Machine-learning estimates, not calculations

ML-estimated r2SCAN+rVV10 gives ditungsten carbide (111) on a manganese aluminum (201) substrate a work of separation per unit area of 4 J/m2. ML-estimated r2SCAN+rVV10 gives erbium arsenide (100) on a ruthenium diarsenide (010) substrate (remark: this method failed a lab check: work of separation) a work of separation per unit area of 1.1 J/m2. ML-estimated r2SCAN+rVV10 gives R-3m Sb(0001) on Pm-3m RuAl(100) a work of separation per unit area of 3.3 J/m2. ML-estimated r2SCAN+rVV10 predicts that cubic zinc sulfide (100) on a CaGeN$_2$(100) substrate has a work of separation per unit area of 1.9 J/m2. ML-estimated r2SCAN+rVV10 predicts that niobium(110) on B-terminated molybdenum diboride (0001) (rhombohedral molybdenum diboride type) (remark: this method has passed no lab check, and failed one on pairs that react) has an interface separation energy of 5.8 J/m2. ML-estimated r2SCAN+rVV10 gives Fm-3m NdTe(100) on P6/mmm NbB2(0001) a work of separation per unit area of 2.3 J/m2. ML-estimated r2SCAN+rVV10 predicts that holmium monotelluride (100) on a MgCu$_2$(100) substrate has a work of separation per unit area of 1.5 J/m2. ML-estimated r2SCAN+rVV10 predicts that germanium(110) on a tin(IV) fluoride (001) substrate has a work of separation per unit area of 0.5 J/m2. ML-estimated r2SCAN+rVV10 gives NdZn(100) on a PtTe(0001) substrate a work of separation per unit area of 2 J/m2. ML-estimated r2SCAN+rVV10 predicts that Fm-3m Co(100) on I-42m Cu2CdGeTe4(001) (remark: this method failed a lab check: work of separation) has a work of separation per unit area of 2.2 J/m2. ML-estimated r2SCAN+rVV10 predicts that nickel monoaluminide (111) on a palladium thiophosphate (0001) substrate (remark: this method failed a lab check: work of separation) has a work of separation per unit area of 0.9 J/m2. ML-estimated r2SCAN+rVV10 gives Nb$_3$Se$_4$(10$\bar{1}$0) on a GeAsSe(001) substrate (remark: this method failed a lab check: work of separation) a work of separation per unit area of 0.8 J/m2. ML-estimated r2SCAN+rVV10 predicts that CoPt(100) on an aluminum nitride (10$\bar{1}$0) substrate (remark: this method failed a lab check: work of separation) has a work of separation per unit area of 2.1 J/m2. ML-estimated r2SCAN+rVV10 gives CuAu$_3$(110) on a titanium monoboride (210) substrate a work of separation per unit area of 3.4 J/m2. ML-estimated r2SCAN+rVV10 gives Fm-3m Ca(100) on Im-3m Cr(110) a work of separation per unit area of 2.1 J/m2. ML-estimated r2SCAN+rVV10 predicts that P-3m1 CaCd2P2(10-11) on Pc Ag2ZnSiS4(010) has a work of separation per unit area of 0.6 J/m2. ML-estimated r2SCAN+rVV10 gives Co$_2$FeAl(110) on a molybdenum monoboride (001) substrate a work of separation per unit area of 5.1 J/m2. ML-estimated r2SCAN+rVV10 predicts that Na(110) on Mo-ended Mo3Si(110) (A15 structure) (remark: this method has passed no lab check, and failed one on pairs that react) has an interface separation energy of 1.4 J/m2. ML-estimated r2SCAN+rVV10 predicts that trigonal silicon nitride (10$\bar{1}$0) on a gadolinium orthogallate (001) substrate has a work of separation per unit area of 4.1 J/m2. ML-estimated r2SCAN+rVV10 gives yttrium dihydride (110) on a Li$_2$CeP$_2$(0001) substrate (remark: this method failed a lab check: work of separation) a work of separation per unit area of 1.5 J/m2. ML-estimated r2SCAN+rVV10 predicts that P63/mmc Ti(0001) on Im-3m Cs(100) has a work of separation per unit area of 0.9 J/m2. ML-estimated r2SCAN+rVV10 predicts that AuSn(0001) on an AuSn$_4$(001) substrate has a work of separation per unit area of 1.6 J/m2. ML-estimated r2SCAN+rVV10 predicts that Pm-3m ScPt(110) on Immm Ti3B4(001) has a work of separation per unit area of 2.8 J/m2. ML-estimated r2SCAN+rVV10 gives I4/mmm Sm2O2Te(103) on R-3m Sr2NI(10-14) a work of separation per unit area of 0.9 J/m2. ML-estimated r2SCAN+rVV10 predicts that Pmmn Ag3Sn(001) on P-6m2 NbN(10-10) has a work of separation per unit area of 1.1 J/m2. ML-estimated r2SCAN+rVV10 predicts that aluminum diboride (0001) on a MgPd(111) substrate has a work of separation per unit area of 3 J/m2. ML-estimated r2SCAN+rVV10 predicts that molybdenum phosphide (10$\bar{1}$0) on a rubidium calcium fluoride (100) substrate (remark: this method failed a lab check: work of separation) has a work of separation per unit area of 0.4 J/m2. ML-estimated r2SCAN+rVV10 gives platinum(111) on a KYS$_2$(10$\bar{1}$4) substrate (remark: this method failed a lab check: work of separation) a work of separation per unit area of 1.3 J/m2. ML-estimated r2SCAN+rVV10 predicts that F-43m ZnS(110) on R3m KNO3(11-20) has a work of separation per unit area of 0.3 J/m2. ML-estimated r2SCAN+rVV10 predicts that lead selenide (110) on a potassium antimonide (0001) substrate has a work of separation per unit area of 0.6 J/m2. ML-estimated r2SCAN+rVV10 gives pentatantalum trisilicide (110) on a vanadium(110) substrate a work of separation per unit area of 5 J/m2. ML-estimated r2SCAN+rVV10 predicts that arsenic telluride (100) on an orthorhombic barium titanate (100) substrate has a work of separation per unit area of 0.3 J/m2.